Task: estimate the ML-DD-r2SCANH with spin-orbit coupling result for LiCd2GaSiS6 (P21).
Answer: predicted band gap 4.11 eV

Q: What does ML-r2SCAN+rVV10 give for P16H12BrN (C2)?
A: The me* is 2.15 mₑ.

Task: estimate the ML-r2SCAN result for a-Si0.52Al0.44La0.04O1.76 (remark: a learned potential made the glass).
Answer: predicted band gap Eg including band-tail states 4.35 eV

Task: estimate the ML-r2SCAN+U result for Tl3SrNi2Br9 (P-3m1).
Answer: me* 3.2 mₑ